Machine-learning estimates, not calculations

When Pt migration by the interstitial mechanism in In2O3 in Ia-3 (bixbyite, charge 0) is calculated with surrogate r2SCAN meta-GGA, the migration barrier is 1.38 eV.

When Nᵢ migration in Al₂O₃ in R-3c (corundum, q=+1) is calculated with estimated HSE06 hybrid DFT, the migration barrier is 2.96 eV.

We ran estimated r2SCAN meta-GGA on Coᵢ migration in ordered Si₀.₅Ge₀.₅ in F-43m (ordered zinc-blende, q=+1) and found that its migration barrier is 0.6 eV.

When Mnᵢ migration in ZnTe in F-43m (zinc-blende, q=+1) is calculated with ML-r2SCAN meta-GGA, the migration barrier is 0.46 eV.